Machine-learned estimates follow: all values approximate what the named method would give, and none is a calculation or measurement. Some random noise has been added.

Within the ML-predicted HSE06 approximation, the pairwise binding energy for P at a site normally held by Cu and As occupying one Cu site side by side in cuprite Cu2O (remark: all defects neutral) takes the value about 1.9 eV.
With ML-predicted HSE06, the binding energy (drop in energy from two distant neutral defects to one neutral pair) for CdTe containing the C-on-Cd substitution and the Ni interstitial as nearest neighbours is about 2.27 eV.
Within ML-predicted HSE06, the association energy (energy released on pairing, with all species neutral) for a pair of adjacent defects in SiGe (F-43m) comprising the Nb-on-Si substitution and the Co_i defect comes to 1.6 eV.
Estimated defect-pair binding energy for the Hf_i defect and an interstitial O atom in adjacent positions in the CeO2 (Fm-3m) lattice (remark: all defects neutral) (ML-predicted HSE06): 2.9 eV.
The entry for the Ni interstitial at the junction of CaSi and Ge(110) (remark: an idealized interface) records the ML-predicted r2SCAN segregation energy (best interface site versus semiconductor bulk, negative values favour pile-up) as -0.79 eV.
Note on the complex formed when interstitial Cl joins the B4V cluster in germanium (remark: all defects neutral): incremental interstitial binding energy with ML-predicted HSE06 is 5.16 eV.
In the ML-predicted r2SCAN+rVV10 description of the Rh(111)/LiF(110) (rock salt structure) stack with 0.23 ML of Si between the layers (remark: this method failed a lab check: a work of adhesion's change between two substrates), the relaxed work of separation (impurity left on the energetically preferred surface) is 0.7 J/m2.
Turning to a single CSb3V defect in Si, the ML-predicted HSE06 overall cluster binding energy (all species neutral, positive when more stable than the fully separated parts) amounts to about 4.95 eV.
Applied to O at an interstitial site at the boundary between Si(001) and a film of amorphous Sc0.9Al0.1O1.5 (remark: an idealized interface; a learned potential made the glass), ML-predicted r2SCAN gives the segregation energy per atom (most stable interface position minus a position inside the semiconductor) as -0.9 eV.
Method: ML-predicted r2SCAN; property: relaxed work of adhesion; structure: the Ir(111)/rhombohedral MoB2-type MoB2(01-12) junction incorporating Cl at a coverage of 2/3 ML (remark: not checked against measurements); value: 0.56 J/m².
The predicted complex binding energy (sum of the two neutral formation energies minus that of the neutral pair) for Na substituting for Si paired with an extra vanadium atom between lattice sites at nearest-neighbour distance in SiGe (F-43m), using ML-predicted HSE06, is about 2.59 eV.
What does ML-predicted HSE06 give for the incremental interstitial binding energy of a cluster of three C substituted next to a vacancy in Ge after capturing a single Al interstitial (remark: all defects neutral)? 6.5 eV.
